Output of a DFT surrogate for real and hypothetical materials.

Crystal & Space group & Case & Method & Remark & Result \\
\hline
rhombohedral Cd1 Ga4 Sb4 Se1 & R3m, no. 160 & Ni$_\text{Ga}$ defect & ML-HSE06 hybrid DFT & further charges may be stable & (+/0) charge transition level above the VBM 0.01 eV \\
rhombohedral ordered Mg$_{0.25}$Cd$_{1.75}$Al$_{6}$S$_{11}$ & R3m, no. 160 & - & ML-r2SCAN meta-GGA & - & estimated E$_{gap}$ 2.55 eV \\
RhIn deposited on Si(100), with Sb segregation & - & - & ML-r2SCAN meta-GGA & - & interfacial energy γ 0.20 J/m2 \\
bilayer Cu$_{2}$SeO$_{3}$ & - & - & ML-r²SCAN+rVV10 & this method failed a lab check & reversible work of separation per unit interface area 0.384 J/m2 \\
triclinic B9 H7 I1 O4 Si1 & P$\bar{1}$, no. 2 & - & ML-HSE06 hybrid DFT & - & estimated E$_{gap}$ 4.38 eV \\
amorphous Ta63Si37 oxide & - & - & ML-r2SCAN meta-GGA & a learned potential made the glass & zero-frequency dielectric constant 11.0 \\
tetragonal Cu1 Nb1 Pt5 & P4/mmm, no. 123 & (110)-oriented surface & ML-r2SCAN meta-GGA & - & work function 5.07 eV \\
rhombohedral As2 Bi1 Mg1 Zr3 & R$\bar{3}$m, no. 166 & - & ML-r²SCAN+D4, from the Fermi surface & - & mean free-carrier plasma frequency ω$_{pl}$ 2.69 eV \\
amorphous (TiO$_{2}$)$_{0.57}$(SiO$_{2}$)$_{0.355}$(Ta$_{2}$O$_{5}$)$_{0.075}$ & - & - & ML-r²SCAN with HSE06's shift & a learned potential made the glass; this method failed a lab check & estimated Tauc optical gap 4.36 eV \\
amorphous (Bi$_{2}$O$_{3}$)$_{0.227}$(PbO)$_{0.429}$(WO$_{3}$)$_{0.184}$(TeO$_{2}$)$_{0.16}$ & - & - & ML-r²SCAN with HSE06's shift & a learned potential made the glass; this method failed a lab check & estimated Tauc optical gap 3.29 eV \\
triclinic F6 Pt1 Rb1 & P$\bar{1}$, no. 2 & - & ML-r2SCAN meta-GGA & - & formation energy -1.93 eV/atom \\
triclinic Pb1 Se4 Si1 Tl2 & P$\bar{1}$, no. 2 & - & ML-r²SCAN+rVV10 & - & estimated E$_{gap}$ 1.54 eV \\